Compound	Symmetry	Theory	Estimated smallest direct gap including spin–orbit coupling (SOC) [eV]
C₈H₁₈Cl₂N₆S₄Pt	P1̄	ML-HSE06	3.24
Al₄Te₃Se₃	Cm	ML-HSE06	2.39
Ag₂InGaSe₄	I4̄	ML-GW (G₀W₀@r²SCAN)	1.15
TiBAsO₅	P3₁21	ML-r2SCAN	3.44
SrSn5Se4S2	Pnma	ML-GW (G₀W₀@r²SCAN)	1.33
K₆SnBr₈	R3̄	ML-r²SCAN+rVV10	3.69
Sc₃BiS₆	P1̄	ML-r²SCAN+rVV10	1.76
BaAl₂Se₄	Cmcm	ML-HSE06	3.24
AcScSe3	R3c	ML-HSE06	2.22
Ge₁₀H₁₂IN₃O	P1̄	ML-HSE06	2.68
Cu₂BeI₄	I4̄2m	ML-HSE06	3.55
SrPb₂S₃	Immm	ML-HSE06	1.42
SbScO₃	R3m	ML-HSE06	4.72
Ba₂(CO₂)(CO₃)	Pm	ML-r2SCAN	4.60
C₁₆H₁₃ClTeNO	P1̄	ML-r²SCAN+rVV10	1.58
LaVO4	P2/c	ML-GW (G₀W₀@r²SCAN)	4.82